Rough figures, taken from calculations and perturbed at random

Within approximate hybrid DFT (HSE06), a pair made of S at the O position and Sc at the Hf position (SO–ScHf) in monoclinic HfO$_{2}$ (remark: a level of S_O–Sc_Hf may be missing) is found to have a (3+/+) thermodynamic transition level above the valence band edge of 2.22 eV.

Within approximate hybrid DFT (HSE06), a pair made of Ca at the Al position and a H interstitial (Ca$_{\mathrm{Al}}$–H$_{\mathrm{i}}$) in wurtzite AlN is found to have a binding energy of the complex for Ca$_{\mathrm{Al}}$[-] + H$_{\mathrm{i}}$[+] ⇌ (Ca$_{\mathrm{Al}}$–H$_{\mathrm{i}}$)[0] (positive = bound) of 1.27 eV.

Mo$_{\mathrm{i}}$ diffusion in Ge (space group No. 227) (diamond-cubic, 1+ charge state, unpaired electrons: 1) was studied in approximate DFT (r2SCAN) (remark: The search reached its limit of time before it had tried every likely hop, so a lower path is likelier than usual; The program warned of excitonic_instability at the lowest form or on the highest hop, so an electronic state may not be the lowest; If the spin changes on the way, to 3 unpaired electrons, the barrier in r2SCAN could be as low as 0.68 eV; If the spin changes on the way, to 5 unpaired electrons, the barrier in r2SCAN in the smaller cell could be as low as 0.83 eV), where its barrier to long-range migration in three dimensions equals 0.6 eV.

Within approximate hybrid DFT (HSE06), C on O's site next to Si on Hf's site in HfZrO4 (space group Pc) (an ordered alloy) (remark: the host may rearrange around C_O–Si_Hf(+6); C_O–Si_Hf(+6) may not be converged; the host may rearrange around C_O(+6); C_O(+6) may not be converged) is found to have a binding energy of the complex for C$_{\mathrm{O}}$[6+] + Si$_{\mathrm{Hf}}$[0] ⇌ (C$_{\mathrm{O}}$–Si$_{\mathrm{Hf}}$)[6+] (positive = bound) of 2.2 eV.

A silicon divacancy (VSi–VSi) in zinc-blende SiGe (space group No. 216) (atomically ordered alloy) was studied in approximate hybrid DFT (HSE06) (remark: v_Si–v_Si(0) can rearrange into a lower defect; v_Si–v_Si can rearrange into a lower defect), where its binding energy of the complex for Va$_{\mathrm{Si}}$[0] + Va$_{\mathrm{Si}}$[0] ⇌ (Va$_{\mathrm{Si}}$–Va$_{\mathrm{Si}}$)[0] (positive = bound) equals 0.75 eV.

Li on Ga's site next to Ti on Ga's site in beta-Ga2O3 (space group C2/m) was studied in approximate hybrid DFT (HSE06), where its binding energy of the complex for Li$_{\mathrm{Ga}}$[-] + Ti$_{\mathrm{Ga}}$[+] ⇌ (Li$_{\mathrm{Ga}}$–Ti$_{\mathrm{Ga}}$)[0] (positive = bound) equals 0.91 eV.

A vacancy of Zn next to a vacancy of Zn in zinc-blende ZnSe (space group F-43m) was studied in approximate hybrid DFT (HSE06) (remark: v_Zn–v_Zn can rearrange into a lower defect), where its binding energy of the complex for Va$_{\mathrm{Zn}}$[2-] + Va$_{\mathrm{Zn}}$[-] ⇌ (Va$_{\mathrm{Zn}}$–Va$_{\mathrm{Zn}}$)[3-] (positive = bound) equals -0.26 eV.

Within approximate hybrid DFT (HSE06), Mn$_{\mathrm{i}}$ diffusion in Al$_{2}$O$_{3}$ (space group No. 12) (θ-phase, neutral charge state, unpaired electrons: 3) is found to have a migration energy barrier along the [0 1 0] direction of 0.55 eV.

Within approximate hybrid DFT (HSE06), Ti on Si's site next to interstitial H in 4H-SiC (space group P63mc) is found to have a (+/-) thermodynamic transition level above the valence band edge of 1.61 eV.

Within approximate DFT (r2SCAN), diffusion of the Sc$_{\mathrm{In}}$-Va$_{\mathrm{In}}$ complex in InP (space group No. 216) (zinc-blende, 3- charge state) is found to have a barrier to long-range migration in three dimensions of 1.63 eV.

Within approximate hybrid DFT (HSE06), N on O's site next to Si on Hf's site in HfSiO4 (space group I41/amd) (remark: N_O–Si_Hf(+4) may not be converged) is found to have a (4+/3+) thermodynamic transition level above the valence band edge of 0.68 eV.

Within approximate hybrid DFT (HSE06), a pair made of a H interstitial and interstitial O (H$_{\mathrm{i}}$–O$_{\mathrm{i}}$) in ZnGaInO$_{4}$ (space group No. 10) (atomically ordered alloy) is found to have a (2+/+) thermodynamic transition level above the valence band edge of 0.27 eV.

Within approximate hybrid DFT (HSE06), a pair made of Si at the Zr position and Ta at the Zr position (SiZr–TaZr) in monoclinic ZrO$_{2}$ is found to have a binding energy of the complex for Si$_{\mathrm{Zr}}$[-] + Ta$_{\mathrm{Zr}}$[0] ⇌ (Si$_{\mathrm{Zr}}$–Ta$_{\mathrm{Zr}}$)[-] (positive = bound) of -0.13 eV.

Within approximate hybrid DFT (HSE06), Mg on Ga's site next to Zn on Ga's site in wurtzite GaN (space group P63mc) is found to have a (-/2-) thermodynamic transition level above the valence band edge of 1.58 eV.

Li at the Be position (LiBe) in α-BeO was studied in approximate hybrid DFT (HSE06), where its (+/0) thermodynamic transition level above the valence band edge equals 0.03 eV.

A pair made of Zn at the Ga position and a vacant P site (ZnGa–VP) in cubic GaP was studied in approximate hybrid DFT (HSE06), where its (-/2-) thermodynamic transition level above the valence band edge equals 1.53 eV.

A pair made of the vacancy and an O interstitial (Va$_{\mathrm{Si}}$–O$_{\mathrm{i}}$) in Si-I was studied in approximate hybrid DFT (HSE06) (remark: the host may rearrange around v_Si(-2)), where its binding energy of the complex for Fermi energy at the conduction band edge (positive = bound) equals 1.56 eV.

Within approximate DFT (r2SCAN), Hf$_{\mathrm{i}}$ diffusion in In$_{2}$O$_{3}$ (space group No. 206) (bixbyite, 4+ charge state) (remark: In r2SCAN a form with the displaced host atom further from the guest, or the host further rearranged, lies up to 0.9 eV below the lowest compact form) is found to have a barrier to long-range migration in three dimensions of 1.66 eV.

Within approximate hybrid DFT (HSE06), a pair made of C at the O position and a Li interstitial (C$_{\mathrm{O}}$–Li$_{\mathrm{i}}$) in α-quartz SiO$_{2}$ (space group No. 154) (remark: C_O–Li_i(+1) is lower with its parts further apart) is found to have a binding energy of the complex for C$_{\mathrm{O}}$[0] + Li$_{\mathrm{i}}$[+] ⇌ (C$_{\mathrm{O}}$–Li$_{\mathrm{i}}$)[+] (positive = bound) of -0.3 eV.

Within approximate hybrid DFT (HSE06), a pair made of Al at the Zn position and Ga at the Zn position (AlZn–GaZn) in wurtzite ZnO is found to have a binding energy of the complex for Al$_{\mathrm{Zn}}$[+] + Ga$_{\mathrm{Zn}}$[+] ⇌ (Al$_{\mathrm{Zn}}$–Ga$_{\mathrm{Zn}}$)[2+] (positive = bound) of -0.22 eV.

Zn$_{\mathrm{i}}$ diffusion in C (space group No. 227) (diamond-cubic, 2+ charge state) was studied in approximate DFT (r2SCAN), where its barrier to long-range migration in three dimensions equals 0.62 eV.

Within approximate DFT (r2SCAN), Mo migration by the vacancy mechanism in Cu (space group Fm-3m) (fcc, on Cu's site, paired with a vacancy of Cu) is found to have a barrier to long-range migration in three dimensions of 1.23 eV.

Within approximate hybrid DFT (HSE06), Pd$_{\mathrm{i}}$ diffusion in YF$_{3}$ (space group No. 62) (orthorhombic, 2+ charge state, unpaired electrons: 2) (remark: If the spin changes on the way, to 0 unpaired electrons, the barrier in HSE06 could be as low as 1.63 eV) is found to have a migration energy barrier along the [0 1 0] direction of 1.78 eV.

Si$_{\mathrm{i}}$ diffusion in GeO$_{2}$ (space group No. 136) (rutile, 4+ charge state) was studied in approximate DFT (r2SCAN), where its migration energy barrier along the [0 0 1] direction equals 1.2 eV.